Learned estimates of DFT results for real and hypothetical materials (not first-principles results).

Pt2SnY (Fm-3m)
functional: ML-DFT-r2SCAN
phonon-limited resistivity at 300 K: 76 μΩ cm

Cd2La (Imma)
functional: ML-DFT-r2SCAN
phonon-limited resistivity at 300 K: 72 μΩ cm

Ge2Pd2ScSn (Pm)
functional: ML-PBEsol+SOC
phonon-limited resistivity at 300 K: 29.0 μΩ cm

Hf2Mn (R-3c)
functional: ML-DFT-PBEsol
phonon-limited resistivity at 300 K: 127 μΩ cm

Re2Sm (Pmna)
functional: ML-DFT-r2SCAN
phonon-limited resistivity at 300 K: 73 μΩ cm

Mo2N4Ti (C2/m)
functional: ML-DFT-r2SCAN
phonon-limited resistivity at 300 K: 78 μΩ cm

BCr3NiY (P6/mmm)
functional: ML-DFT-PBEsol
phonon-limited resistivity at 300 K: 87 μΩ cm

PSb2Sc3 (Immm)
functional: ML-DFT-r2SCAN
phonon-limited resistivity at 300 K: 23.9 μΩ cm